Values estimated by a neural network for real and hypothetical materials.

[ML-DFT (r2SCAN)] Ag14ZnSn (Amm2): Drude plasma energy ħΩ_p = 6.33 eV
[ML-DFT (r2SCAN)] RhSc16Pt15O56 (R-3m): predicted bandgap = 0.39 eV